TlEuSiS4 (P21, #4) | ML-DFT (r2SCAN) | ⟨ωph⟩: 200 1/cm
WC(10-10) on top of ZnSe(111)A | ML-r²SCAN+rVV10 | minimum interfacial distance: 2.07 angstrom
Pt(NO3)2 (P21/c, #14) | ML-r²SCAN with spin–orbit coupling | r2SCAN+SOC band gap: 2.15 eV
Pd5Sc4Bi (P4/mmm, #123) | ML-DFT (r2SCAN) | single-crystal elastic constant C33: 156 GPa
BaCu2P2 (I4/mmm) | ML-DFT (r2SCAN) | real part of the dielectric function at 633 nm: 3.8
ZrTi2W (P4/mmm, #123) | ML-DFT (r2SCAN) | estimated E_gap with SO coupling: 0.00 eV
Hf2RhPt3Ga4 (P-4m2, #115) | ML-DFT (r2SCAN) | spectral width of the indefinite-permittivity range: 0.000 eV
Rh4AgBi12 (Im-3, #204) | ML-r²SCAN+rVV10 | percentage of solar radiation absorbed by an opaque slab: 37.4 %
Zr2SiSb3 (P-4m2) | ML-DFT (r2SCAN) | wavelength of the reflectance dip: 614 nm
Tl2Ca2O5 (C2/m), Li on Ca's site, in the growth that favours it most | ML-r²SCAN with HSE06 band edges (remark: further charges may be stable) | E_f(q = 0, EF = E_VBM): 1.69 eV
TiNiIr (P63/mmc) | ML-DFT (r2SCAN) | ρλ product along the best axis: 10.3 ×10⁻¹⁶ Ω m²
RbInTiSe4 (I-4, #82) | ML-DD-r²SCANH with spin-orbit coupling | difference between the lowest direct and fundamental band gaps (E_dir − Eg) in DD-r2SCANH: 0.113 eV
Lu2Sc3Al5B5 (P-421m, #113) | ML-vdW-DF-cx | V/N: 14.2 A^3/atom
BeS(110) deposited on S2O5(001) [P21] | ML-r²SCAN+rVV10 with HSE06 band edges | band offset CBM(BeS) − CBM(S2O5): 1.51 eV
CsNdHf4Te6Se4 (I222, #23) | ML-r²SCAN+rVV10 and r²SCAN | band center of the strongest IR absorption: 144 1/cm
Cu2CdGeSe3S (Cm), In on Cd's site, in the growth that favours it most | ML-r²SCAN with HSE06 band edges (remark: further charges may be stable) | E_f(q = -1, EF = E_VBM): 2.42 eV
La2GeWO8 (I-4, #82) | ML-DFT (r2SCAN) | binding energy of the electron polaron: 299 meV
Sr2WO5 (Pnma), (011) surface | ML-DFT (r2SCAN) | mean in-plane tensile surface stress: 0.32 N/m
TaTeHS2 (P63/mmc, #194) | ML-r²SCAN+rVV10 | ρ: 6.07 g/cm³
CaTa2N4 (Cmcm, #63) | ML-DFT (r2SCAN) | highest polar LO phonon frequency: 845 1/cm
Cu3AgHg3 (C2/m, #12) | ML-DFT (r2SCAN) | vF,rms: 10.8 ×10⁵ m/s
KCuHgF6 (P42/mmc, #131) | ML-r²SCAN+U | magnetization M: 0.000 μ_B/atom
CrGa2 (P4/mmm, #123) | ML-DFT (r2SCAN) | ε2 at 0.5 eV excluding the intraband (Drude) term: 19.9
La2Rh4B3Sb (P-4m2) | ML-DFT (r2SCAN) | R(633 nm): 47.8 %